Estimates for ideal, clean interfaces

compound & functional & remark & work of separation [J/m²] \\
\hline
Fm$\bar{3}$m CaF$_2$(110) on Fd$\bar{3}$m C(100) & ML-predicted r²SCAN+rVV10 & - & 0.61 \\
Pm$\bar{3}$m ZrRh$_3$(110) on P6/mmm YSi$_2$(10$\bar{1}$1) & ML-predicted r²SCAN+rVV10 & - & 4.36 \\
P4$_2$/mnm MoO$_2$(100) on P4/mbm V$_3$B$_2$(201) & ML-predicted r²SCAN+rVV10 & - & 3.15 \\
I4/mcm Ta5Si3(211) on R-3m YOF(01-12) & ML-predicted r²SCAN+rVV10 & this method failed a lab check: work of separation & 1.49 \\
Co(0001) on Pd$_2$Si(10$\bar{1}$1) (Fe2P type) & ML-predicted r²SCAN+rVV10 & this method has passed no lab check, and failed one on pairs that react & 2.98 \\
Pm-3m YPt3(100) on Fm-3m PbS(100) & ML-predicted r²SCAN+rVV10 & this method failed a lab check: work of separation & 2.1 \\
P4/mmm MnPt(110) on Pm-3m TiIr3(111) & ML-predicted r²SCAN+rVV10 & - & 4.54 \\
Fm-3m Pt(111) on I4/mcm Ir3Si(110) & ML-predicted r²SCAN+rVV10 & - & 4.43 \\
Pm-3m HoMg(110) on F-43m AlSb(110) & ML-predicted r²SCAN+rVV10 & this method failed a lab check: work of separation & 1.74 \\
P4$_2$/mnm MoO$_2$(101) on Pnma YScO$_3$(110) & ML-predicted r²SCAN+rVV10 & this method failed a lab check: work of separation & 2.38 \\
I4/mmm WSi$_2$(110) on Pm$\bar{3}$m TaIr$_3$(100) & ML-predicted r²SCAN+rVV10 & - & 5.47 \\
Os(0001) on TiSi(110) (FeB type) & ML-predicted r²SCAN+rVV10 & this method has passed no lab check, and failed one on pairs that react & 4.15 \\
Fm$\bar{3}$m ThP(100) on Pm$\bar{3}$m NiAl(110) & ML-predicted r²SCAN+rVV10 & - & 2 \\
Fm$\bar{3}$m Mg$_2$Si(110) on F$\bar{4}$3m ScPtSb(110) & ML-predicted r²SCAN+rVV10 & - & 2.09 \\
P6/mmm ScB$_2$(10$\bar{1}$1) on C2/c Y$_2$SiO$_5$(10$\bar{1}$) & ML-predicted r²SCAN+rVV10 & this method failed a lab check: work of separation & 1.62 \\
I$\bar{4}$ Zr$_3$Te(100) on Pm$\bar{3}$m ZrRh$_3$(110) & ML-predicted r²SCAN+rVV10 & - & 4.54 \\